Surrogate-model predictions

Crystal; Theory; Work of separation [J/m²]
Ge2As2Te5 (0001) [P-3m1] covered by InP (111)A [F-43m]; surrogate r²SCAN+rVV10; 0.4
Ti2Se (100) [Pnnm] covered by Co (100) [Fm-3m]; surrogate r²SCAN+rVV10; 4.2